Properties predicted by machine learning for real and hypothetical materials (not calculations):

Compound	Space group	Functional	RI
Ba2Mg2CuAs3	P63/mmc	ML-HSE06 hybrid DFT	2.97
orthorhombic Ga2MgC2	Pnnm	ML-HSE06 hybrid DFT	2.83
orthorhombic MgSr6P2H8F32	P212121	ML-r2SCAN and r2SCAN+rVV10	1.420
rhombohedral La4Ba3O9	R32	ML-r2SCAN0, of the electrons alone, at long wavelengths	1.89
Mn2PtS6	C2/m	ML-r2SCAN+rVV10 and HSE06	3.51
monoclinic CaBa5S6	C2/m	ML-HSE06 hybrid DFT	2.08
orthorhombic ZrPbSr2O6	Pnma	ML-HSE06 hybrid DFT	2.06
rhombohedral Gd4Sr3O9	R3	ML-HSE06 hybrid DFT	1.89
monoclinic ZrLa2CaO6	P21/c	ML-r2SCAN meta-GGA	2.08
monoclinic Si7As5	P2/m	ML-r2SCAN and r2SCAN+rVV10	3.06
orthorhombic Cu4Ge2B2O9	Fdd2	ML-r2SCAN meta-GGA	2.06
monoclinic RuAc2O6	P21/c	ML-HSE06 hybrid DFT	2.25
KScP4O12	C2/m	ML-HSE06 hybrid DFT	1.540
monoclinic Mg4N2F9	C2/c	ML-HSE06, of the electrons alone, at long wavelengths	1.452
monoclinic OsSn2Y2Ca4O14	Cc	ML-HSE06 hybrid DFT	2.04
AuTa2Cl12	Cm	ML-r2SCAN+rVV10 and HSE06	1.95
cubic K4GeSe4	P-43n	ML-r2SCAN and r2SCAN+rVV10	1.93
monoclinic Sr2NaIO6	P21/c	ML-HSE06 hybrid DFT	1.74
trigonal PtCs2F6	P321	ML-r2SCAN meta-GGA	1.524
monoclinic Gd3AsO3	C2/m	ML-HSE06 hybrid DFT	2.57
Bi2CdTiO6	P21/c	ML-HSE06 hybrid DFT	2.45
orthorhombic SnCa15Sr3S19	Pmmn	ML-r2SCAN and r2SCAN+rVV10	2.22
orthorhombic YN2H14B2	Pbcn	ML-r2SCAN and r2SCAN+rVV10	1.654
trigonal Cu3RbS2	P-3m1	ML-HSE06 hybrid DFT	2.11
Fe2BV3O12	P63/m	ML-HSE06 hybrid DFT	1.98
triclinic Ag2Zn2YRbBr10	P-1	ML-r2SCAN, of the electrons alone, at long wavelengths	1.87
NbSbO4	Pna21	ML-HSE06 hybrid DFT	2.30
LiBF4	Cmcm	ML-HSE06 hybrid DFT	1.360
triclinic BaLi4B2N4	P-1	ML-r2SCAN meta-GGA	1.96
monoclinic GaPSe4	C2/c	ML-HSE06 hybrid DFT	2.31
cubic CaBa3O4	Pm-3m	ML-r2SCANh, of the electrons alone, at long wavelengths	1.94